* As3 Na1 Zn4 (No. 166): ML-r2SCAN+rVV10 isochoric specific heat capacity (298 K) 0.374 J/(g K)